# Learned estimates of DFT results for real and hypothetical materials (not first-principles results)

[ML-r2SCAN] strontium monogermanide/diamond(110) stack: interface energy per unit area = 4.13 J/m²
[ML-r²SCAN on a learned potential's paths] rhombohedral Rb₆PoO₆ (space group #148), oxygen vacancy hopping, ion charge: 1, path: the easiest: barrier height for migration = 0.95 eV
[ML-r²SCAN+rVV10] orthorhombic Zr₂Se(010) covered by cubic iridium(111) (remark: this method failed a lab check): work of separation (WoS) = 4.44 J/m²
[ML-r²SCAN with hybrid band edges] a-Si₀.₇Al₀.₃O₁.₅₉N₀.₁₈ in contact with gallium nitride (remark: a learned potential made the glass; this method failed a lab check): conduction-band offset ΔEc (barrier for electrons) = 3.69 eV
[ML-r²SCAN+rVV10 with HSE06 band edges] hafnium nitride (100)/1L hafnium diselenide contact (remark: this method failed a lab check): ΦBn = 0.13 eV
[ML-r²SCAN+rVV10] tetragonal manganese(II) fluoride (110) covered by orthorhombic BaAg₂(121) (remark: this method failed a lab check): work of separation (WoS) = 1.01 J/m²
[ML-r2SCAN] orthorhombic Cd₅Ga₆O₁₄ (space group #36): mean κ_lat at 300 K with no phonon–isotope scattering (r2SCAN phonon BTE) = 2.68 W/m-K
[ML-r2SCAN] orthorhombic Sr₅MnO₆(010) surface (space group #29): IP = 2.32 eV
[ML-r²SCAN+rVV10 with HSE06 band edges] Pnma CoB(001) on C2/c ZrMo2O8(20-1) (remark: this method failed a lab check): ΦBn = 0.59 eV
[ML-r²SCAN+rVV10 with HSE06 band edges] tetragonal dinickel boride (101)/orthorhombic copper antimony disulfide (001) Schottky contact (remark: this method failed a lab check): ΦBn = 0.72 eV
[ML-r²SCAN+rVV10] tantalum(110)/wurtzite-structured zinc oxide (101̄0) (remark: this method failed a lab check): interfacial cleavage energy = 2.77 J/m²
[ML-r²SCAN+rVV10 with HSE06 band edges] Fm-3m TiN(100) on R-3m LaSb5O12(10-14) (remark: this method failed a lab check): ΦBn = 1.17 eV